Machine-learning estimates, not calculations

formula	system	functional	complex binding energy (Fermi level at the host's own trapped hole's level, isolated defects minus complex) [eV]
m-HfO2	Cu–Ta complex (Cu_{i}–Ta_{Hf})	surrogate HSE06 hybrid DFT	-0.83